These calculated values have been blurred a little, so none is exact

Within approximate DFT-HSE06, Be on Al's site next to Li on Al's site in wurtzite AlN (space group P63mc) is found to have a pairing energy (neutral pair from neutral constituents, isolated defects minus complex) of 0.51 eV.
H<sub>i</sub>-N<sub>O</sub> in α-quartz GeO<sub>2</sub> was studied in approximate DFT-HSE06, where its pairing energy ((N<sub>O</sub>–H<sub>i</sub>)<sup>+2</sup> formed from N<sub>O</sub><sup>+1</sup> + H<sub>i</sub><sup>+1</sup>, isolated defects minus complex) equals -0.42 eV.
N<sub>O</sub>-Hf<sub>La</sub> in hexagonal La<sub>2</sub>O<sub>3</sub> was studied in approximate DFT-HSE06, where its pairing energy ((Hf<sub>La</sub>–N<sub>O</sub>)<sup>-2</sup> formed from Hf<sub>La</sub><sup>-1</sup> + N<sub>O</sub><sup>-1</sup>, isolated defects minus complex) equals 0.37 eV.
Within approximate DFT-HSE06, V<sub>O</sub>-Sn<sub>Si</sub> in low quartz (SiO<sub>2</sub>) (remark: the host may rearrange around Sn_Si–v_O(-2)) is found to have a pairing energy ((Sn<sub>Si</sub>–V<sub>O</sub>)<sup>-2</sup> formed from Sn<sub>Si</sub><sup>-1</sup> + V<sub>O</sub><sup>-1</sup>, isolated defects minus complex) of 2.21 eV.
Within approximate DFT-HSE06, Si<sub>Hf</sub>-Si<sub>Hf</sub> in monoclinic ordered Hf<sub>0.5</sub>Zr<sub>0.5</sub>O<sub>2</sub> (space group Pc, monoclinic) (ordered alloy phase) (remark: some electrons of Si_Hf–Si_Hf(-2) may be the host's own) is found to have a pairing energy ((Si<sub>Hf</sub>–Si<sub>Hf</sub>)<sup>-2</sup> formed from Si<sub>Hf</sub><sup>-1</sup> + Si<sub>Hf</sub><sup>-1</sup>, isolated defects minus complex) of 1.25 eV.
Mg<sub>Si</sub>-Mg<sub>Si</sub> in 4H-SiC was studied in approximate DFT-HSE06 (remark: Mg_Si–Mg_Si(-4) may not be converged; Mg_Si–Mg_Si can rearrange into a lower defect), where its pairing energy ((Mg<sub>Si</sub>–Mg<sub>Si</sub>)<sup>-4</sup> formed from Mg<sub>Si</sub><sup>-2</sup> + Mg<sub>Si</sub><sup>-2</sup>, isolated defects minus complex) equals -2.33 eV.
Within approximate DFT-HSE06, Zr<sub>Hf</sub>-Si<sub>Hf</sub> in monoclinic HfO<sub>2</sub> is found to have a pairing energy ((Si<sub>Hf</sub>–Zr<sub>Hf</sub>)<sup>0</sup> formed from Si<sub>Hf</sub><sup>0</sup> + Zr<sub>Hf</sub><sup>0</sup>, isolated defects minus complex) of 0.3 eV.
Within approximate DFT-HSE06, V<sub>S</sub>-C<sub>S</sub> in 2H-MoS<sub>2</sub> (space group P6<sub>3</sub>/mmc, hexagonal) is found to have a pairing energy ((C<sub>S</sub>–V<sub>S</sub>)<sup>0</sup> formed from C<sub>S</sub><sup>0</sup> + V<sub>S</sub><sup>0</sup>, isolated defects minus complex) of 0.87 eV.
Within approximate DFT-HSE06, Ga on Zr's site next to Sc on Zr's site in monoclinic ZrO2 (space group P21/c) (remark: the host may rearrange around Ga_Zr–Sc_Zr(0)) is found to have a pairing energy (neutral pair from neutral constituents, isolated defects minus complex) of 1.39 eV.
V<sub>Ga</sub>-Mg<sub>Ga</sub> in GaP was studied in approximate DFT-HSE06 (remark: Mg_Ga–v_Ga can rearrange into a lower defect; v_Ga can rearrange into a lower defect), where its pairing energy ((Mg<sub>Ga</sub>–V<sub>Ga</sub>)<sup>-3</sup> formed from Mg<sub>Ga</sub><sup>-1</sup> + V<sub>Ga</sub><sup>-2</sup>, isolated defects minus complex) equals -0.32 eV.
W<sub>In</sub>-N<sub>O</sub> in monoclinic InGaZnO<sub>4</sub> (space group P2/m, monoclinic) (ordered alloy phase) was studied in approximate DFT-HSE06 (remark: N_O–W_In(+7) has rearranged away from the named sites; N_O–W_In(+7) may not be converged; N_O(+4) may not be converged; W_In(+3) may not be converged), where its pairing energy ((N<sub>O</sub>–W<sub>In</sub>)<sup>+7</sup> formed from N<sub>O</sub><sup>+4</sup> + W<sub>In</sub><sup>+3</sup>, isolated defects minus complex) equals -2.48 eV.
Within approximate DFT-HSE06, Ge<sub>Ga</sub>-Ca<sub>Ga</sub> in monoclinic Ga<sub>2</sub>O<sub>3</sub> is found to have a pairing energy ((Ca<sub>Ga</sub>–Ge<sub>Ga</sub>)<sup>0</sup> formed from Ca<sub>Ga</sub><sup>-1</sup> + Ge<sub>Ga</sub><sup>+1</sup>, isolated defects minus complex) of 0.87 eV.
Cl<sub>O</sub>-Cl<sub>O</sub> in ZnO was studied in approximate DFT-HSE06, where its pairing energy (Fermi level in the middle of the gap, isolated defects minus complex) equals -0.42 eV.
Within approximate DFT-HSE06, Ge<sub>Si</sub>-B<sub>Si</sub> in Si is found to have a pairing energy (neutral pair from neutral constituents, isolated defects minus complex) of -0.22 eV.
La<sub>Sr</sub>-Al<sub>Ti</sub> in tetragonal SrTiO<sub>3</sub> was studied in approximate DFT-HSE06 (remark: sensitive to the host's soft mode; the perfect host can distort, which the reference lacks), where its pairing energy (neutral pair from neutral constituents, isolated defects minus complex) equals 2.94 eV.
Within approximate DFT-HSE06, N<sub>O</sub>-F<sub>O</sub> in theta-Al<sub>2</sub>O<sub>3</sub> is found to have a pairing energy ((F<sub>O</sub>–N<sub>O</sub>)<sup>0</sup> formed from F<sub>O</sub><sup>+1</sup> + N<sub>O</sub><sup>-1</sup>, isolated defects minus complex) of 0.82 eV.
Si<sub>In</sub>-C<sub>O</sub> in bixbyite In<sub>2</sub>O<sub>3</sub> was studied in approximate DFT-HSE06 (remark: C_O–Si_In(+5) has rearranged away from the named sites; C_O–Si_In(+5) may not be converged; the host may rearrange around C_O(+4)), where its pairing energy ((C<sub>O</sub>–Si<sub>In</sub>)<sup>+5</sup> formed from C<sub>O</sub><sup>+4</sup> + Si<sub>In</sub><sup>+1</sup>, isolated defects minus complex) equals 0.99 eV.
Within approximate DFT-HSE06, Li<sub>Be</sub>-F<sub>O</sub> in alpha-BeO is found to have a pairing energy (neutral pair from neutral constituents, isolated defects minus complex) of 8.53 eV.
N on O's site next to a vacancy of O in cubic Y2O3 (space group Ia-3) was studied in approximate DFT-HSE06, where its pairing energy ((N<sub>O</sub>–V<sub>O</sub>)<sup>+1</sup> formed from N<sub>O</sub><sup>-1</sup> + V<sub>O</sub><sup>+2</sup>, isolated defects minus complex) equals 1.24 eV.
Within approximate DFT-HSE06, B<sub>Ga</sub>-Al<sub>Ga</sub> in GaN is found to have a pairing energy (Fermi level at the valence band maximum, isolated defects minus complex) of 0.06 eV.
Within approximate DFT-HSE06, C on N's site next to a vacancy of N in beta-Si3N4 (space group P63/m) is found to have a pairing energy ((C<sub>N</sub>–V<sub>N</sub>)<sup>-2</sup> formed from C<sub>N</sub><sup>-1</sup> + V<sub>N</sub><sup>-1</sup>, isolated defects minus complex) of -0.32 eV.
H<sub>i</sub>-H<sub>i</sub> in α-SnO (space group P4/nmm, tetragonal) was studied in approximate DFT-HSE06, where its pairing energy ((H<sub>i</sub>–H<sub>i</sub>)<sup>+2</sup> formed from H<sub>i</sub><sup>+1</sup> + H<sub>i</sub><sup>+1</sup>, isolated defects minus complex) equals 0.23 eV.
Nb on Ti's site next to Y on Ti's site in anatase TiO2 (space group I41/amd) was studied in approximate DFT-HSE06, where its pairing energy (neutral pair from neutral constituents, isolated defects minus complex) equals 2.74 eV.
Y on Hf's site next to a vacancy of O in HfSiO4 (space group I41/amd) was studied in approximate DFT-HSE06, where its pairing energy ((Y<sub>Hf</sub>–V<sub>O</sub>)<sup>-2</sup> formed from Y<sub>Hf</sub><sup>-1</sup> + V<sub>O</sub><sup>-1</sup>, isolated defects minus complex) equals -0.33 eV.